Estimates for ideal, clean interfaces

With ML-r²SCAN+rVV10, we obtain for V2GaC(0001) with a TaO2(100) overlayer an ideal work of separation (W_sep) of 3.49 J/m². Calculations on GaS(0001) with a Ge2Sb2Te5(0001) overlayer with ML-r²SCAN+rVV10 yield an ideal work of separation (W_sep) of 0.22 J/m². Calculations on P4/mbm V3B2(100) on P4/mmm BaNb4O6(001) with ML-r²SCAN+rVV10 yield an ideal work of separation (W_sep) of 2.96 J/m². With ML-r²SCAN+rVV10, we obtain for InAs(100) with an InTe(100) overlayer (remark: this method failed a lab check: work of separation) an ideal work of separation (W_sep) of 0.77 J/m². With ML-r²SCAN+rVV10, we obtain for BaNiO3(10-10) with a PrHg(111) overlayer (remark: this method failed a lab check: work of separation) an ideal work of separation (W_sep) of 3.46 J/m². With ML-r²SCAN+rVV10, we obtain for SrHg(100) with an YGe3(010) overlayer an ideal work of separation (W_sep) of 2.32 J/m². Calculations on Fm-3m Co(110) on Fd-3m LuRh2(110) with ML-r²SCAN+rVV10 yield an ideal work of separation (W_sep) of 3.77 J/m². With ML-r²SCAN+rVV10, we obtain for Im-3m W(110) on I41/a SrZnF4(112) (remark: this method failed a lab check: work of separation) an ideal work of separation (W_sep) of 1.14 J/m². Calculations on CaWO4(112) with a hexagonal ZnS(0001)B overlayer with ML-r²SCAN+rVV10 yield an ideal work of separation (W_sep) of 0.56 J/m². With ML-r²SCAN+rVV10, we obtain for InSb(110) with a NaBr(110) overlayer an ideal work of separation (W_sep) of 0.19 J/m². Calculations on Pd3Te2(021) with a Hf3Al3C5(0001) overlayer with ML-r²SCAN+rVV10 yield an ideal work of separation (W_sep) of 2.82 J/m². With ML-r²SCAN+rVV10, we obtain for InGaN2(110) [wurtzite (10-10)] with a Sn(100) overlayer (remark: this method failed a lab check: work of separation) an ideal work of separation (W_sep) of 1.51 J/m². With ML-r²SCAN+rVV10, we obtain for hexagonal Si3N4(11-20) with a MgF2(100) overlayer an ideal work of separation (W_sep) of 1.03 J/m². Calculations on P63/mmc Ti2GaC(0001) on P63/mmc Ti2AlN(0001) with ML-r²SCAN+rVV10 yield an ideal work of separation (W_sep) of 5.04 J/m². With ML-r²SCAN+rVV10, we obtain for Rb2ZnCl4(010) with a NiSb2(010) overlayer (remark: this method failed a lab check: work of separation) an ideal work of separation (W_sep) of 0.24 J/m². Calculations on Mg2Si(110) with a Ba2PCl(10-14) overlayer with ML-r²SCAN+rVV10 yield an ideal work of separation (W_sep) of 0.89 J/m². Calculations on Pm-3n Nb3Pt(100) on Fm-3m Cu(111) with ML-r²SCAN+rVV10 yield an ideal work of separation (W_sep) of 3.78 J/m². Calculations on Ba2HfS4(001) with a NaH(100) overlayer with ML-r²SCAN+rVV10 yield an ideal work of separation (W_sep) of 0.31 J/m². With ML-r²SCAN+rVV10, we obtain for Ag(001) on top of SrMoO4(112) (scheelite structure) (remark: this method failed a lab check: a work of adhesion's change between two substrates) a separation work of 0.62 J/m². With ML-r²SCAN+rVV10, we obtain for KMgH3(100) with a Co2FeAl(100) overlayer (remark: this method failed a lab check: work of separation) an ideal work of separation (W_sep) of 0.64 J/m². Calculations on Ibam SiSe2(110) on Cmcm BaZnOS(010) with ML-r²SCAN+rVV10 yield an ideal work of separation (W_sep) of 0.23 J/m². With ML-r²SCAN+rVV10, we obtain for Pm-3n Nb3Sn(100) on P42/n Nb3Si(100) an ideal work of separation (W_sep) of 4.76 J/m². Calculations on Mo5Si3(100) with a MgPd(100) overlayer with ML-r²SCAN+rVV10 yield an ideal work of separation (W_sep) of 3.76 J/m². Calculations on hexagonal La(0001) with a CoSi2(111) overlayer with ML-r²SCAN+rVV10 yield an ideal work of separation (W_sep) of 3.66 J/m². Calculations on cubic GeTe(110) with a NbAs(101) overlayer with ML-r²SCAN+rVV10 (remark: this method failed a lab check: work of separation) yield an ideal work of separation (W_sep) of 1.57 J/m². With ML-r²SCAN+rVV10, we obtain for PdTe2(0001) with a Ca(111) overlayer an ideal work of separation (W_sep) of 2.33 J/m². With ML-r²SCAN+rVV10, we obtain for Ca3V2O8(100) with a MgB2(0001) overlayer (remark: this method failed a lab check: work of separation) an ideal work of separation (W_sep) of 0.99 J/m². Calculations on I4/mcm Ta5Si3(211) on P4/nmm LaOF(101) with ML-r²SCAN+rVV10 (remark: this method failed a lab check: work of separation) yield an ideal work of separation (W_sep) of 1.5 J/m². With ML-r²SCAN+rVV10, we obtain for W(110) on top of SnO2(101) (rutile structure) (remark: this method failed a lab check: a work of adhesion's change between two substrates) a separation work of 3.81 J/m². With ML-r²SCAN+rVV10, we obtain for P63/m Nb3S4(10-10) on Fd-3m YPt2(110) an ideal work of separation (W_sep) of 2.04 J/m². With ML-r²SCAN+rVV10, we obtain for Ag(111) with an YB2(11-20) overlayer an ideal work of separation (W_sep) of 1.94 J/m². Calculations on SiTe2(10-10) with a ZrS(001) overlayer with ML-r²SCAN+rVV10 yield an ideal work of separation (W_sep) of 0.64 J/m².